Machine-learning estimates, not calculations

crystal & symmetry & system & theory & remark & (+/2+) defect level above the top of the valence band [eV] \\
\hline
3C-CSi & #216 & substitutional N impurity at the C site next to interstitial Fe & ML-HSE06 & shallow levels aren't counted & 1.3 \\